Estimates for ideal, clean interfaces

Calculations on TiRe(111)/KErS2(10-14) with ML-r²SCAN+rVV10 (remark: this method failed a lab check: work of separation) yield a work of separation of 1.49 J/m². With ML-r²SCAN+rVV10, we obtain for Co2MnSi(110)/Co2MnAl(100) a work of separation of 4.43 J/m². With ML-r²SCAN+rVV10, we obtain for P63/mmc Ru(10-10) on I4/mmm MoSi2(110) a work of separation of 4.87 J/m². With ML-r²SCAN+rVV10, we obtain for Amm2 BaTiO3(010) on Pm-3m RbAu(110) a work of separation of 0.91 J/m². With ML-r²SCAN+rVV10, we obtain for MoSi2(001)/Na3OCl(100) (remark: this method failed a lab check: work of separation) a work of separation of 2.6 J/m². With ML-r²SCAN+rVV10, we obtain for Zr9S2(001)/ZnAl2S4(100) (remark: this method failed a lab check: work of separation) a work of separation of 2.99 J/m². With ML-r²SCAN+rVV10, we obtain for Mo3Te4(10-11)/HfN(100) a work of separation of 1.59 J/m². Calculations on Au(111)/SnSb2Te4(0001) with ML-r²SCAN+rVV10 (remark: this method failed a lab check: work of separation) yield a work of separation of 0.76 J/m². Calculations on Re(0001)/HgIn(10-14) with ML-r²SCAN+rVV10 yield a work of separation of 2.31 J/m². Calculations on Ni3Se2(11-20)/CrO2(101) with ML-r²SCAN+rVV10 yield a work of separation of 2.31 J/m². With ML-r²SCAN+rVV10, we obtain for YbIn(110)/TaO2(110) a work of separation of 1.87 J/m². With ML-r²SCAN+rVV10, we obtain for Pm-3m KZnF3(110) on F-43m BN(110) a work of separation of 0.88 J/m². With ML-r²SCAN+rVV10, we obtain for I4/mmm Pa(101) on P3121 Te(10-10) (remark: this method failed a lab check: work of separation) a work of separation of 3.05 J/m². With ML-r²SCAN+rVV10, we obtain for Zr(10-10)/Ti5Si4(001) a work of separation of 3.75 J/m². With ML-r²SCAN+rVV10, we obtain for BeO(10-10)/CaHBr(001) a work of separation of 0.26 J/m². With ML-r²SCAN+rVV10, we obtain for PtSb(10-10)/W5Si3(110) a work of separation of 2.64 J/m². With ML-r²SCAN+rVV10, we obtain for MnAl(001)/BiInO3(110) (remark: this method failed a lab check: work of separation) a work of separation of 2.28 J/m². Calculations on trigonal SiO2(10-11)/BaMg2Bi2(0001) with ML-r²SCAN+rVV10 yield a work of separation of 1.91 J/m². Calculations on Pm-3m PaIr3(111) on F-43m AlAs(110) with ML-r²SCAN+rVV10 (remark: this method failed a lab check: work of separation) yield a work of separation of 2.52 J/m². With ML-r²SCAN+rVV10, we obtain for I4/mmm WSi2(110) on P4/nmm TaMoN(001) a work of separation of 2.1 J/m². Calculations on Pbcn FeAl3Si2(100) on Fm-3m NdSe(100) with ML-r²SCAN+rVV10 yield a work of separation of 1.43 J/m². Calculations on Sm(0001)/BaMg2As2(0001) with ML-r²SCAN+rVV10 (remark: this method failed a lab check: work of separation) yield a work of separation of 1.3 J/m². With ML-r²SCAN+rVV10, we obtain for Ir2Si(010)/Cu(110) a work of separation of 3.65 J/m². With ML-r²SCAN+rVV10, we obtain for FePt(001)/MgS(100) (remark: this method failed a lab check: work of separation) a work of separation of 1.44 J/m². With ML-r²SCAN+rVV10, we obtain for Y4C5(110)/TmIn3(110) a work of separation of 1.63 J/m². With ML-r²SCAN+rVV10, we obtain for Ca(001) on NiGe(111) (MnP structure) (remark: this method has passed no lab check, and failed one on pairs that react) a work of separation of 2.19 J/m². Calculations on TiAl3(001)/Gd3BiO3(100) with ML-r²SCAN+rVV10 (remark: this method failed a lab check: work of separation) yield a work of separation of 2.08 J/m². With ML-r²SCAN+rVV10, we obtain for Ru(0001)/Ti-terminated 211 MAX-structured Ti2GaC(0001) (remark: this method has passed no lab check, and failed one on pairs that react) a work of separation of 5.63 J/m². Calculations on Zr2Si(211)/MnPd(001) with ML-r²SCAN+rVV10 yield a work of separation of 3.46 J/m². Calculations on NbAu2(11-20)/LaOBr(001) with ML-r²SCAN+rVV10 (remark: this method failed a lab check: work of separation) yield a work of separation of 0.69 J/m². Calculations on TiAl(001)/HfIr3(111) with ML-r²SCAN+rVV10 yield a work of separation of 5.59 J/m². With ML-r²SCAN+rVV10, we obtain for ZnSnF6(01-12)/ScAl3N4(010) [wurtzite (11-20)] a work of separation of 2.09 J/m².